A fitted model's guesses for known or invented materials (not simulated directly).

According to ML-DD-RSH-CAM, Si on Ga's site in HgGa4P4Se in R3m (remark: further charges may be stable) has a transition level above valence band (+1/0) of 1.82 eV.
At the ML-DFT (r2SCAN) level, the (1 0 0) MgVCuSO8 surface in P21/c shows an ionization energy of 7.98 eV.